ML-HSE06 + SOC gives the In0.125Ga0.875As/AlAs0.5Sb0.5 interface, (110) orientation, at the in-plane lattice constant of GaSb (remark: this method failed a lab check) an electron barrier from the first layer into the second of 1.24 eV. ML-HSE06 + SOC predicts that the GaAs0.9375P0.0625/In0.375Al0.5Ga0.125As interface, (001) orientation, at the in-plane lattice constant of AlP0.4375Sb0.5625 (remark: this method failed a lab check) has an electron barrier from the first layer into the second of 0.25 eV. ML-HSE06 + SOC predicts that Al0.3125Ga0.6875P0.6875Sb0.3125/Ge on AlP(001) (remark: this method failed a lab check) has an electron barrier from the first layer into the second of 0.09 eV. ML-HSE06 + SOC predicts that the MgS0.75Te0.25/ZnSe interface, (110) orientation, at the in-plane lattice constant of InP (remark: this method failed a lab check) has an electron barrier from the first layer into the second of -0.76 eV. ML-HSE06 + SOC gives Al0.3125Ga0.6875P0.6875Sb0.3125/MgSe0.6875Te0.3125 on GaSb(001) (remark: this method failed a lab check) an electron barrier from the first layer into the second of 0.67 eV. ML-HSE06 + SOC gives the Al0.875Ga0.125As0.6875P0.3125/GaAs0.75P0.25 interface, (001) orientation, at the in-plane lattice constant of GaAs (remark: this method failed a lab check) an electron barrier from the first layer into the second of 0.12 eV. ML-HSE06 + SOC predicts that the In0.3125Al0.6875As0.5P0.5/Ge interface, (110) orientation, at the in-plane lattice constant of Ge (remark: this method failed a lab check) has an electron barrier from the first layer into the second of -0.06 eV. ML-HSE06 + SOC gives the Al0.375In0.625Sb/InAs interface, (001) orientation, at the in-plane lattice constant of AlSb (remark: this method failed a lab check) an electron barrier from the first layer into the second of -1.19 eV. ML-HSE06 + SOC predicts that the Cd0.125Mg0.875Se0.875Te0.125/Hg0.0625Mg0.9375S interface, (110) orientation, at the in-plane lattice constant of GaAs (remark: this method failed a lab check) has an electron barrier from the first layer into the second of -0.03 eV. ML-HSE06 + SOC gives the Si0.84375Ge0.15625/In0.125Ga0.875As0.5625P0.4375 interface, (001) orientation, at the in-plane lattice constant of Si0.65625Ge0.21875Sn0.125 (remark: this method failed a lab check) an electron barrier from the first layer into the second of 0.63 eV. ML-HSE06 + SOC gives the AlN/In0.1875Al0.5Ga0.3125N interface, (0001) orientation, at the in-plane lattice constant of In0.125Ga0.875N (remark: this method failed a lab check) an electron barrier from the first layer into the second of -1.27 eV. ML-HSE06 + SOC gives the Al0.125Ga0.875As0.875P0.125/Al0.3125Ga0.6875As interface, (001) orientation, at the in-plane lattice constant of In0.4375Ga0.5625As (remark: this method failed a lab check) an electron barrier from the first layer into the second of 0.11 eV. ML-HSE06 + SOC predicts that the In0.6875Ga0.3125As0.375P0.625/In0.1875Al0.8125As interface, (001) orientation, at the in-plane lattice constant of AlAs0.375Sb0.625 (remark: this method failed a lab check) has an electron barrier from the first layer into the second of 0.61 eV. ML-HSE06 + SOC gives the In0.625Al0.375As0.25P0.75/InAs0.75Sb0.25 interface, (001) orientation, at the in-plane lattice constant of InP (remark: this method failed a lab check) an electron barrier from the first layer into the second of -0.77 eV. ML-HSE06 + SOC gives the In0.8125Ga0.1875As/In0.625Al0.375P interface, (001) orientation, at the in-plane lattice constant of InP (remark: this method failed a lab check) an electron barrier from the first layer into the second of 0.93 eV. ML-HSE06 + SOC gives the Al0.8125Ga0.1875As/AlAs interface, (001) orientation, at the in-plane lattice constant of InP (remark: this method failed a lab check) an electron barrier from the first layer into the second of -0.06 eV. ML-HSE06 + SOC gives the AlAs0.25Sb0.75/In0.25Al0.375Ga0.375As0.0625Sb0.9375 interface, (001) orientation, at the in-plane lattice constant of GaSb (remark: this method failed a lab check) an electron barrier from the first layer into the second of -0.06 eV. ML-HSE06 + SOC gives AlP/GaAs0.8125P0.1875 on GaAs(110) (remark: this method failed a lab check) an electron barrier from the first layer into the second of 0.27 eV. ML-HSE06 + SOC predicts that the In0.5Ga0.5P/Zn0.375Mg0.625S interface, (001) orientation, at the in-plane lattice constant of GaAs (remark: this method failed a lab check) has an electron barrier from the first layer into the second of 0.29 eV. ML-HSE06 + SOC predicts that the In0.25Ga0.75Sb/In0.5Al0.5Sb interface, (001) orientation, at the in-plane lattice constant of InAs (remark: this method failed a lab check) has an electron barrier from the first layer into the second of 0.44 eV. ML-HSE06 + SOC gives the Si0.15625Ge0.8125Sn0.03125/Si0.71875Ge0.28125 interface, (110) orientation, at the in-plane lattice constant of GaAs (remark: this method failed a lab check) an electron barrier from the first layer into the second of -0.27 eV. ML-HSE06 + SOC predicts that the In0.1875Al0.625Ga0.1875As/Al0.6875Ga0.3125As0.25P0.75 interface, (001) orientation, at the in-plane lattice constant of GaP (remark: this method failed a lab check) has an electron barrier from the first layer into the second of -0.01 eV. ML-HSE06 + SOC gives the In0.625Al0.375As/In0.5625Al0.4375As interface, (110) orientation, at the in-plane lattice constant of InP (remark: this method failed a lab check) an electron barrier from the first layer into the second of 0.07 eV. ML-HSE06 + SOC predicts that the In0.1875Ga0.8125As/In0.1875Ga0.8125As0.5625P0.4375 interface, (001) orientation, at the in-plane lattice constant of In0.375Al0.625As (remark: this method failed a lab check) has an electron barrier from the first layer into the second of 0.25 eV.